| Crystal | Space group | System | Theory | Remark | Result |
|---|---|---|---|---|---|
| In0.1875Al0.8125N/Al0.3125Ga0.6875N on Al0.75Ga0.25N(10−10) | - | - | ML-HSE06 + SOC | this method failed a lab check | valence band offset ΔEv (positive if lower in Al0.3125Ga0.6875N) -0.1 eV |
| Rb4Eu2Si9C3Cl32 | P-1 | - | ML-r2SCAN+rVV10 | without LO-TO splitting | highest Γ-point phonon frequency 814 cm-1 |
| a-Hf0.57Al0.27B0.16O1.785 | - | - | ML-r2SCAN+rVV10 | a learned potential made the glass | Young's modulus (Y) 140 GPa |
| CrSbN | P4mm | - | ML-r2SCAN+rVV10 | - | estimated energy band gap 0.0 eV |
| fluorite-type ThO2(111)/Pb(111) interface | - | - | ML-r2SCAN+rVV10 | this method failed a lab check | interface separation energy 0.5 J m-2 |
| LiSn2N3 | Cmc21 | N_i defect, in the growth that favours it most | ML-r2SCAN with HSE06 band edges | further charges may be stable | formation energy (EF = Eg/2) 2.7 eV |
| Cd2MnS3 | Cm | (312) face | ML-r2SCAN+rVV10 | - | ionization potential 6.0 eV |
| Cd0.375Mg0.625S0.125Te0.875–Cd0.4375Hg0.5625Te heterointerface, coherently strained to (001)-oriented CdSe0.25Te0.75 | - | - | ML-HSE06 + SOC | this method failed a lab check | valence band offset ΔEv (positive if lower in Hg0.5625Cd0.4375Te) -0.7 eV |